Learned estimates of DFT results for known or invented materials (not first-principles results):

ML-r2SCAN+U run on Mo1 O6 Pb2 [P-1, no. 2] finished: universal anisotropy index = 1.7